Output of a DFT surrogate:

Be2MnReO6 in I4mm was studied in ML-r²SCAN+U, where its predicted band gap volume deformation potential equals 2.2 eV.
Within ML-r2SCAN, Li(H2TeO3)(HTeO3) in Pc is found to have a predicted band gap volume deformation potential of 0.5 eV.
La2AgInTe5 in Cmc21 was studied in ML-r²SCAN+rVV10, where its predicted band gap volume deformation potential equals 0.5 eV.
RaSr2Al2As4 in C2/m was studied in ML-r²SCAN+rVV10, where its predicted band gap volume deformation potential equals 1.9 eV.
C18H54B2P2Ga4 in P-1 was studied in ML-r²SCAN+rVV10, where its predicted band gap volume deformation potential equals -1.8 eV.
Ra3SrAl2O8 in C2/m was studied in ML-r2SCAN, where its predicted band gap volume deformation potential equals -2.8 eV.
RbGdTa2O7 in P4/mmm was studied in ML-r2SCAN, where its predicted band gap volume deformation potential equals -0.3 eV.
Within ML-r2SCAN, Ba5Ho8Ca4O21 in I4/m (remark: 4f levels left out) is found to have a predicted band gap volume deformation potential of -0.8 eV.
Sr2Tl2O7 in I41/amd was studied in ML-r²SCAN+U, where its predicted band gap volume deformation potential equals -1.0 eV.
Within ML-r2SCAN, Mg2HfS4 in Imma is found to have a predicted band gap volume deformation potential of 2.2 eV.
LiLa2SbH4 in Pmmm was studied in ML-r2SCAN, where its predicted band gap volume deformation potential equals 0.6 eV.
Within ML-r2SCAN, HfZrGe4N8 in P21 is found to have a predicted band gap volume deformation potential of -4.4 eV.
Within ML-r2SCAN, Gd5La3O12 in I212121 is found to have a predicted band gap volume deformation potential of -1.6 eV.
C6H6CaINO3 in P-1 was studied in ML-r²SCAN+rVV10, where its predicted band gap volume deformation potential equals 0.8 eV.
Rb2CaThSe4 in Fd-3m was studied in ML-r²SCAN+rVV10, where its predicted band gap volume deformation potential equals 1.6 eV.
Within ML-r2SCAN, Zn3HfZr2N6 in C2/m is found to have a predicted band gap volume deformation potential of 0.8 eV.
C12H7InN2O7 in Cc was studied in ML-r²SCAN+rVV10, where its predicted band gap volume deformation potential equals 1.0 eV.
Within ML-r2SCAN, Ti3Pt4Sb4 in I-42m is found to have a predicted band gap volume deformation potential of -0.6 eV.
Within ML-r2SCAN, K2H6PtO6Br2 in P21/c is found to have a predicted band gap volume deformation potential of -0.2 eV.
nickel(III) oxide (Ni2O3) in Fddd was studied in ML-r²SCAN+U, where its predicted band gap volume deformation potential equals 0.1 eV.
Within ML-r2SCAN, C6H14ClNO5 in P21 is found to have a predicted band gap volume deformation potential of -1.1 eV.
Within ML-r²SCAN+rVV10, C12H8Ag2ZnN8 in C2/c is found to have a predicted band gap volume deformation potential of 1.8 eV.
La2SiAg2Te3RhSe5 in P-1 was studied in ML-r²SCAN+rVV10, where its predicted band gap volume deformation potential equals 1.8 eV.
CsCu3S2 in C2/m was studied in ML-r2SCAN, where its predicted band gap volume deformation potential equals -1.3 eV.
Within ML-r2SCAN, CaSnAs2O8 in P21 is found to have a predicted band gap volume deformation potential of -3.8 eV.
CrBiSe in P213 was studied in ML-r2SCAN, where its predicted band gap volume deformation potential equals -1.7 eV.
MgSmCoWO6 in P21 was studied in ML-r²SCAN+U (remark: 4f levels left out), where its predicted band gap volume deformation potential equals 1.6 eV.
C6H14AgSnN2O4 in P21/m was studied in ML-r²SCAN+rVV10, where its predicted band gap volume deformation potential equals 0.4 eV.
Ba3Ce2(SO3)5F2 in C2/m was studied in ML-r²SCAN+U, where its predicted band gap volume deformation potential equals 0.3 eV.
FrHgF3 in Pm-3m was studied in ML-r2SCAN, where its predicted band gap volume deformation potential equals -0.2 eV.
Within ML-r2SCAN, Cu3VS4 in P-43m is found to have a predicted band gap volume deformation potential of -0.4 eV.
In2Ir4S3OF10 in P-1 was studied in ML-r2SCAN, where its predicted band gap volume deformation potential equals -0.8 eV.